# Predictions of a model fitted to DFT (not calculations)

| crystal | space group | case | functional | remark | result |
|---|---|---|---|---|---|
| SrY2Te4 | Pnma | absolute temperature 300 K | ML-r²SCAN+rVV10 | - | frequency below which heat is carried (50%) 36 cm-1 |
| Rb3Ba2PaSe6 | C2/m | - | ML-r²SCAN+rVV10 shifted to the HSE06 gap | - | onset of direct absorption at 1 per μm 3.1 eV |
| TaMg5Zn4 | P4/mmm | - | ML-r2SCAN | - | universal anisotropy index 4 |
| WSiY | P4/nmm | - | ML-r²SCAN+rVV10 | - | permittivity at 633 nm (ε2) 19 |
| La2CoIr2 | Immm | - | ML-r2SCAN | - | mean sound speed 1.6 km/s |
| film of ScFe2 on Ge (100) | - | - | ML-r²SCAN with HSE06 band edges | this method failed a lab check | hole barrier 0.3 eV |
| Rb3Au3As2 | R-3m | - | ML-r²SCAN with spin–orbit coupling | - | r2SCAN gap with the coupling 1.3 eV |
| CuInO2 (11-20)/Bi2Al4O9 (100) interface | - | - | ML-r²SCAN+rVV10 | - | shortest distance across 2.1 Å |
| BaNi2 | Fd-3m | - | ML-r2SCAN | - | vibrational free energy (600 K) -208 meV/atom |
| TiGa4CoHg2Te10W2 | I4/mmm | - | ML-r²SCAN+rVV10 | - | size of the spin polarisation at Fermi level 1 % |
| Dy2O3 (110)/Cs2O (0001) interface | - | - | ML-r²SCAN+rVV10 | - | shortest distance across 2.6 Å |
| NiRu2C2 | P4/mbm | - | ML-r2SCAN | - | reflectance (650 nm) 60 % |